Machine-learning estimates, not calculations

| formula | case | theory | migration barrier [eV] |
|---|---|---|---|
| 4H-carborundum | bismuth interstitial migration, q = -1 | ML-r²SCAN | 2.14 |